Predictions of a model fitted to DFT for materials that may not exist (not calculations).

Crystal; Space group; Functional; Interband ε_2 at 1.25 eV
Y₂Nb₃PdGe₄; P4̄m2; ML-DFT (r2SCAN); 26
ZrAl₂Si₂Ir₅; P2/c; ML-DFT (r2SCAN); 20